Machine-learning estimates, not calculations

When scheelite-type LiYF4 (112) with a CuAu (101) overlayer is calculated with surrogate r²SCAN+rVV10 (remark: this method failed a lab check: a work of adhesion's change between two substrates), the work of separation is 0.44 J/m².
We ran surrogate r²SCAN+rVV10 on the Fd-3m YIr2 (110)/Cmc2_1 Gd3GaO6 (110) interface (remark: this method failed a lab check: work of separation) and found that its work of separation is 2.05 J/m².
When the I-42d AgGaS2 (101)/Fm-3m AgBr (100) interface is calculated with surrogate r²SCAN+rVV10, the work of separation is 0.59 J/m².
We ran surrogate r²SCAN+rVV10 on the Fm-3m InTe (111)/I4/mmm Rb2CaH4 (001) interface (remark: this method failed a lab check: work of separation) and found that its work of separation is 0.25 J/m².